Sr2PtInO6 [Fm-3m]; ML-r2SCAN; magnetic moment: 0.100 μB/atom
MnCo3Ni8AgAu3 [C2/c]; ML-r2SCAN; interband ε2 (1.5 eV): 26.7
Ni2SnO3 [Cmc21]; ML-r2SCAN; largest longitudinal g: 214 mV m/N
YNiRuIn [F-43m]; ML-r2SCAN; absorption of a small sphere in water (400 to 700 nm): 17.8 μm²/μm³
Fe3Pt2S2 [R-3m]; ML-r2SCAN; Poisson ratio: 0.354
SnTi2O6 [C2/m], C on O's site; ML-r2SCAN, against HSE06's band edges; defect's deepest level, from the nearer band edge: 1.18 eV
Ba3Ag2Sc2O5S2 [I4/mmm]; ML-r2SCAN; volume: 17.6 Å³/atom
AgSe5 [C2/m]; ML-rev-vdW-DF2; magnetic moment: 0.000 μB/atom